Surrogate-model predictions

Calculations on a selenium dopant on a silicon site neighboring an antimony dopant on a silicon site in 4H-silicon carbide in P6_3mc with estimated HSE yield a binding energy of the complex ((Sb_{Si}–Se_{Si})••• from Sb_{Si}• + Se_{Si}••, energy cost of separating the pair) of -0.91 eV.
With estimated HSE, we obtain for an interstitial fluorine atom neighboring an interstitial carbon atom in monoclinic hafnia in P2_1/c (remark: shallow levels aren't counted) a (0/-) acceptor level below the conduction band of 2.32 eV.
With surrogate r²SCAN, we obtain for C_{i} migration in tetragonal zirconium dioxide in P4_2/nmc (tetragonal, 2- charge state) a migration barrier of 1.64 eV.
With ML-HSE, we obtain for an yttrium dopant on a gallium site neighboring a calcium dopant on a gallium site in gallium nitride (remark: shallow levels aren't counted) a (+/0) donor level above the valence band of 0.11 eV.
Calculations on a lutetium dopant on an aluminum site neighboring a beryllium dopant on an aluminum site in corundum (aluminum oxide) with surrogate HSE yield a binding energy of the complex ((Be_{Al}–Lu_{Al})× from Be_{Al}× + Lu_{Al}×, energy cost of separating the pair) of 0.45 eV.
Calculations on a tantalum dopant on a tin site neighboring a nitrogen dopant on an oxygen site in α-tin monoxide with ML-estimated HSE yield a binding energy of the complex ((N_{O}–Ta_{Sn})× from N_{O}′ + Ta_{Sn}•, energy cost of separating the pair) of 0.43 eV.
With ML-estimated r²SCAN, we obtain for Cr_{i} migration in tetragonal germania in P4_2/mnm (rutile, 2+ charge state) a migration barrier of 0.95 eV.
Calculations on Mg on In's site next to Nb on In's site in bixbyite In2O3 in Ia-3 with ML-HSE yield a binding energy of the complex (neutral defects, energy cost of separating the pair) of 2.75 eV.
Calculations on an interstitial hydrogen atom neighboring an antimony dopant on a gallium site in gallium arsenide with ML-HSE yield a binding energy of the complex ((Sb_{Ga}–H_{i})••• from Sb_{Ga}•• + H_{i}•, energy cost of separating the pair) of -0.64 eV.
Calculations on a sodium dopant on a hafnium site neighboring a lanthanum dopant on a hafnium site in monoclinic ordered Hf0.5Zr0.5O2 in Pc (ordered alloy) with surrogate HSE yield a binding energy of the complex ((La_{Hf}–Na_{Hf})•• from La_{Hf}• + Na_{Hf}•, energy cost of separating the pair) of 0.61 eV.
Calculations on Cd_{i} migration in cubic yttria in Ia-3 (bixbyite, 2+ charge state) with ML-predicted r²SCAN yield a migration barrier of 0.97 eV.
With surrogate HSE, we obtain for a zinc dopant on a gallium site neighboring an arsenic dopant on an oxygen site in monoclinic gallium(III) oxide (remark: shallow levels aren't counted) a (6+/4+) transition level above the valence band of 0.92 eV.
Calculations on Ti_{i} migration in cubic carbon in Fd-3m (diamond-cubic, 2+ charge state) with ML-HSE yield a migration barrier of 2.2 eV.
Calculations on Lu on Si's site next to interstitial Fe in alpha-quartz SiO2 in P3221 with ML-predicted HSE (remark: shallow levels aren't counted) yield a (0/-) acceptor level above the valence band of 5.43 eV.
Calculations on an interstitial nickel atom neighboring a copper dopant on a zinc site in zinc oxide with surrogate HSE yield a binding energy of the complex ((Cu_{Zn}–Ni_{i})•• from Cu_{Zn}× + Ni_{i}••, energy cost of separating the pair) of 0.38 eV.